Ru₂SnSb (space group Pbam) was studied in ML-DFT (r2SCAN), where its intraband plasma frequency equals 3.6 eV.
ordered BaGe₂As₁.₇₅P₀.₂₅ (space group R3̄m) was studied in ML-HSE06+D3, where its estimated energy band gap equals 0.5 eV.